ML estimates for possibly hypothetical materials (not first-principles results)

## Rb2Ce(PO4)2 [P-3]
ML-r2SCAN meta-GGA results
hole density of states mass: 17 m_e

## Ag5SbPdF10 [I-4]
ML-r2SCAN meta-GGA results
hole density of states mass: 10 m_e